ML-r2SCAN meta-GGA predicts that rhombohedral AgNi<sub>3</sub>Cu<sub>9</sub>ZnLa<sub>2</sub> (space group R-3) has an unscreened Drude ħω_p of 3.53 eV.